compound & theory & remark & conduction band offset (Sr$_{0.8}$Ga$_{0.2}$O$_{1.1}$ minus GaN) [eV] \\
\hline
amorphous Sr0.8Ga0.2O1.1 on GaN & ML-r2SCAN with hybrid band edges & a learned potential made the glass; this method failed a lab check & 1.20 \\